Estimated by a model fitted to DFT

[ML-r2SCAN+rVV10] P63/mcm Hf5Al3N(0001) with a P6/mmm AlB2(0001) overlayer: W_sep = 4.2 J/m2
[ML-r2SCAN+rVV10] I-42d CuGaS2(101) with an I-42d ZnGeP2(101) overlayer: W_sep = 1.1 J/m2
[ML-r2SCAN+rVV10] Amm2 BaTiO3(100) with an Im-3m Na(110) overlayer (remark: this method failed a lab check: work of separation): W_sep = 1.3 J/m2
[ML-r2SCAN+rVV10] R-3m NaInSe2(10-14) with an I41/amd Sn(110) overlayer (remark: this method failed a lab check: work of separation): W_sep = 0.4 J/m2
[ML-r2SCAN+rVV10] Pm-3m FeRh(100) with a P213 CoSi(111) overlayer: W_sep = 4.2 J/m2
[ML-r2SCAN+rVV10] Fm-3m Rb2O(111) with a P63/mmc Ti3AlC2(0001) overlayer (remark: this method failed a lab check: work of separation): W_sep = 0.4 J/m2
[ML-r2SCAN+rVV10] Ag(001) on a TiAl-terminated Ti3AlC(001) substrate (remark: this method has passed no lab check, and failed one on pairs that react): W_sep = 2.3 J/m2
[ML-r2SCAN+rVV10] Cd(0001) on a KCl(110) substrate (remark: this method failed a lab check: a work of adhesion's change between two substrates): W_sep = 0.4 J/m2
[ML-r2SCAN+rVV10] P-3m1 CaMg2N2(0001) with a Pnma PtSi(100) overlayer (remark: this method failed a lab check: work of separation): W_sep = 2.8 J/m2
[ML-r2SCAN+rVV10] P63/mcm Zr5Si3(10-11) on P-3m1 SnS2(0001) (remark: this method failed a lab check: work of separation): W_sep = 3.2 J/m2
[ML-r2SCAN+rVV10] Pm-3m SrZrO3(110) on P41212 SiO2(001): W_sep = 2.9 J/m2
[ML-r2SCAN+rVV10] Pm-3m PrMg(111) with an I4/mcm Hf2Si(001) overlayer: W_sep = 2.6 J/m2
[ML-r2SCAN+rVV10] Pnna GeAsSe(001) with a P-31m PbSb2O6(10-12) overlayer: W_sep = 0.4 J/m2
[ML-r2SCAN+rVV10] K(110) on a BeO(10−10) substrate (remark: this method failed a lab check: a work of adhesion's change between two substrates): W_sep = 0.4 J/m2
[ML-r2SCAN+rVV10] P-6m2 MoC(10-10) with a Pm-3m VTc(110) overlayer: W_sep = 6.1 J/m2
[ML-r2SCAN+rVV10] P63/mcm Hf5Ge3(10-11) with a P63/mmc Ti2InN(0001) overlayer: W_sep = 3.6 J/m2
[ML-r2SCAN+rVV10] Cmcm BaPd(010) with a P4/mmm TiAl(110) overlayer: W_sep = 1 J/m2
[ML-r2SCAN+rVV10] I-42d CaGeN2(001) with a Fm-3m Co2MnGa(110) overlayer (remark: this method failed a lab check: work of separation): W_sep = 2.4 J/m2
[ML-r2SCAN+rVV10] P63/mmc BaAgP(10-10) with a P42/mnm MgF2(100) overlayer: W_sep = 0.3 J/m2
[ML-r2SCAN+rVV10] I-42m Zr3GeO8(001) with a Pbca HfO2(010) overlayer: W_sep = 3.4 J/m2
[ML-r2SCAN+rVV10] I-42d CuBS2(101) with a Pnma LaBO3(101) overlayer: W_sep = 1 J/m2
[ML-r2SCAN+rVV10] Pnma ThSe2(001) with an I41/amd Mo2N(100) overlayer (remark: this method failed a lab check: work of separation): W_sep = 1.9 J/m2
[ML-r2SCAN+rVV10] C2/c SrSiO3(10-1) with a Fm-3m Ni(111) overlayer (remark: this method failed a lab check: work of separation): W_sep = 0.8 J/m2
[ML-r2SCAN+rVV10] Pd(111) on B-ended AlB2(0001) (aluminium diboride structure) (remark: this method has passed no lab check, and failed one on pairs that react): W_sep = 3.5 J/m2
[ML-r2SCAN+rVV10] Cmcm Nb2B3(010) with a Fm-3m Au(110) overlayer: W_sep = 3.5 J/m2
[ML-r2SCAN+rVV10] Pb(001) on a tetragonal zirconia-type ZrO2(001) substrate (remark: this method failed a lab check: a work of adhesion's change between two substrates): W_sep = 0.5 J/m2
[ML-r2SCAN+rVV10] R-3m Sr2NI(10-14) with an Im-3m Mo(111) overlayer (remark: this method failed a lab check: work of separation): W_sep = 1.7 J/m2
[ML-r2SCAN+rVV10] Ir(001) on an YB6(111) substrate (remark: this method has passed no lab check, and failed one on pairs that react): W_sep = 3.9 J/m2
[ML-r2SCAN+rVV10] Pm-3m TiRu(110) with an I4/mmm In(110) overlayer: W_sep = 2.6 J/m2
[ML-r2SCAN+rVV10] Fm-3m Rb2Se(110) with a P-421c Pd4Se(100) overlayer (remark: this method failed a lab check: work of separation): W_sep = 1.2 J/m2
[ML-r2SCAN+rVV10] P21/c MoO2(10-1) with a C2/m TaSb2(001) overlayer: W_sep = 2.3 J/m2
[ML-r2SCAN+rVV10] P21/c ZrO2(11-1) with an I41/amd Sn(100) overlayer (remark: this method failed a lab check: work of separation): W_sep = 0.5 J/m2